# Estimates from a network trained on simulations for known or invented materials (not first-principles results)

Task: estimate the ML-r²SCAN with HSE06 band edges result for interstitial H in SrAl2Sb2O7 in R32 (in the growth that favours it most) (remark: further charges may be stable).
Answer: formation energy with Fermi level in mid gap 1.0 eV

Task: estimate the ML-r²SCAN with HSE06 band edges result for an O vacancy defect in AlBO3 (aluminum orthoborate) in P2_1/c, no. 14 (growth conditions most conducive to defect formation) (remark: further charges may be stable).
Answer: formation energy with Fermi level in mid gap 2.6 eV

Q: What does ML-r²SCAN with HSE06 band edges give for O on Sb's site in Ba3Th3Si13Sb6As9 in R-3 (in the growth that favours it most) (remark: further charges may be stable)?
A: The formation energy with Fermi level in mid gap is 2.7 eV.

Q: What does ML-r²SCAN+rVV10 with HSE06 band edges give for Ir on Mg's site in MgCrIrS4 in Imma (in the growth that favours it most) (remark: further charges may be stable)?
A: The formation energy with Fermi level in mid gap is 1.1 eV.

Q: What does ML-r²SCAN+rVV10 with HSE06 band edges give for a Sb self-interstitial in Sb8Se3SO8 in Cm, no. 8 (growth conditions most conducive to defect formation) (remark: further charges may be stable)?
A: The formation energy with Fermi level in mid gap is 2.0 eV.

Task: estimate the ML-r²SCAN with HSE06 band edges result for interstitial Nb in AlNbO4 in P2/c (in the growth that favours it most) (remark: further charges may be stable).
Answer: formation energy with Fermi level in mid gap -0.7 eV

Task: estimate the ML model of the study of a defect (r²SCAN, against HSE06's band edges, with one trapped carrier's self-interaction removed) result for a N dopant on a Te site in MgBe3Te4 in Pmn2_1, no. 31 (remark: further charges may be stable).
Answer: defect's formation energy in mid-gap, under the growth that favours it 1.6 eV

Q: What does ML-r²SCAN with HSE06 band edges give for an Al dopant on a Sn site in Cu2ZnSnSeS3 in P1, no. 1 (growth conditions most conducive to defect formation) (remark: further charges may be stable)?
A: The formation energy with Fermi level in mid gap is 0.4 eV.

Task: estimate the ML-r²SCAN with HSE06 band edges result for an In dopant on an O site in AgCuO in Pnma, no. 62 (growth conditions most conducive to defect formation) (remark: further charges may be stable).
Answer: formation energy with Fermi level in mid gap 3.8 eV

Task: estimate the ML-r²SCAN with HSE06 band edges result for Li on Zn's site in MgZn3O4 in Pmn21 (in the growth that favours it most) (remark: further charges may be stable).
Answer: formation energy with Fermi level in mid gap 0.8 eV

Task: estimate the ML model of the study of a defect (r²SCAN, against HSE06's band edges) result for a Li dopant on a Zn site in zinc silicate phase IV (remark: further charges may be stable).
Answer: defect's formation energy in mid-gap, under the growth that favours it 0.8 eV

Q: What does ML-r²SCAN with HSE06 band edges give for a Nb dopant on a W site in Mg3Hg2W4S12 in R-3m, no. 166 (growth conditions most conducive to defect formation) (remark: further charges may be stable)?
A: The formation energy with Fermi level in mid gap is 0.0 eV.

Task: estimate the ML-r²SCAN with HSE06 band edges result for an O vacancy defect in ZnAlGaO4 in Cmcm, no. 63 (growth conditions most conducive to defect formation) (remark: further charges may be stable).
Answer: formation energy with Fermi level in mid gap 1.4 eV

Q: What does ML-r²SCAN with HSE06 band edges give for a Nb dopant on a W site in YWN3 in C2/c, no. 15 (growth conditions most conducive to defect formation) (remark: further charges may be stable)?
A: The formation energy with Fermi level in mid gap is 1.5 eV.

Q: What does ML-r²SCAN+rVV10 with HSE06 band edges give for an As dopant on a S site in Se2S7 in P2_1/c, no. 14 (growth conditions most conducive to defect formation) (remark: further charges may be stable)?
A: The formation energy with Fermi level in mid gap is 1.2 eV.

Task: estimate the ML-r²SCAN with HSE06 band edges result for a Cl dopant on a Mg site in LiMgScF6 in P4_2nm, no. 102 (growth conditions most conducive to defect formation) (remark: further charges may be stable).
Answer: formation energy with Fermi level in mid gap 2.5 eV

Task: estimate the ML-r²SCAN with HSE06 band edges result for a C dopant on a P site in ThP2O7 (thorium pyrophosphate) in Pca2_1, no. 29 (growth conditions most conducive to defect formation) (remark: further charges may be stable).
Answer: formation energy with Fermi level in mid gap 1.8 eV

Task: estimate the ML model of the study of a defect (r²SCAN, against HSE06's band edges) result for a H interstitial in Be2Si2AsP3 in C2, no. 5 (remark: further charges may be stable).
Answer: defect's formation energy in mid-gap, under the growth that favours it 1.9 eV

Q: What does an ML model of the study of a defect (r²SCAN, against HSE06's band edges) give for a Cl interstitial in YGaO3 in Pnma, no. 62 (remark: further charges may be stable)?
A: The defect's formation energy in mid-gap, under the growth that favours it is 7.8 eV.

Q: What does ML-r²SCAN+rVV10 with HSE06 band edges give for interstitial Rb in RbHfAsSe in R3m (in the growth that favours it most) (remark: further charges may be stable)?
A: The formation energy with Fermi level in mid gap is 3.2 eV.

Q: What does ML-r²SCAN+rVV10 with HSE06 band edges give for an O dopant on a Te site in Rb2Te3 in Pnma, no. 62 (growth conditions most conducive to defect formation) (remark: further charges may be stable)?
A: The formation energy with Fermi level in mid gap is 1.2 eV.

Q: What does ML-r²SCAN+rVV10 with HSE06 band edges give for Hg on Gd's site in KGdHgTe3 in Cmcm (in the growth that favours it most) (remark: further charges may be stable)?
A: The formation energy with Fermi level in mid gap is 0.4 eV.

Q: What does ML-r²SCAN+rVV10 with HSE06 band edges give for a Sn-on-In antisite defect in SnIn4As4Se in R3m, no. 160 (growth conditions most conducive to defect formation) (remark: further charges may be stable)?
A: The formation energy with Fermi level in mid gap is -0.2 eV.

Task: estimate the ML-r²SCAN with HSE06 band edges result for a Ca dopant on a Nd site in NdPaO4 in P4/mmm, no. 123 (growth conditions most conducive to defect formation) (remark: further charges may be stable).
Answer: formation energy with Fermi level in mid gap 0.0 eV

Task: estimate the ML-r²SCAN+rVV10 with HSE06 band edges result for interstitial Zn in Rb3K3Se2S4 in P-62m (in the growth that favours it most) (remark: further charges may be stable).
Answer: formation energy with Fermi level in mid gap 1.9 eV

Task: estimate the ML-r²SCAN+rVV10 with HSE06 band edges result for an Al self-interstitial in LiAlS3 in R-3, no. 148 (growth conditions most conducive to defect formation) (remark: further charges may be stable).
Answer: formation energy with Fermi level in mid gap 3.0 eV

Q: What does ML-r²SCAN+rVV10 with HSE06 band edges give for F on S's site in Ge8Se7S in P-1 (in the growth that favours it most) (remark: further charges may be stable)?
A: The formation energy with Fermi level in mid gap is 1.4 eV.

Q: What does ML-r²SCAN with HSE06 band edges give for a Ta-on-Ge antisite defect in Be3Ta6Ge4O26 in P-62m, no. 189 (growth conditions most conducive to defect formation) (remark: further charges may be stable)?
A: The formation energy with Fermi level in mid gap is -0.1 eV.

Task: estimate the ML-r²SCAN with HSE06 band edges result for a Sc dopant on a Ba site in BaAl2O4 (barium aluminate) in P2_1, no. 4 (growth conditions most conducive to defect formation) (remark: further charges may be stable).
Answer: formation energy with Fermi level in mid gap 0.8 eV

Task: estimate the ML-r²SCAN with HSE06 band edges result for a C self-interstitial in H10C6S2O in P2, no. 3 (growth conditions most conducive to defect formation) (remark: further charges may be stable).
Answer: formation energy with Fermi level in mid gap 3.2 eV

Task: estimate the ML-r²SCAN+rVV10 with HSE06 band edges result for a Zr-on-Se antisite defect in Na2ZrSe2S in C2/m, no. 12 (growth conditions most conducive to defect formation) (remark: further charges may be stable).
Answer: formation energy with Fermi level in mid gap 1.6 eV

Q: What does ML-r²SCAN with HSE06 band edges give for a La dopant on a Ca site in CaGe4O9 in C2, no. 5 (growth conditions most conducive to defect formation) (remark: further charges may be stable)?
A: The formation energy with Fermi level in mid gap is -1.0 eV.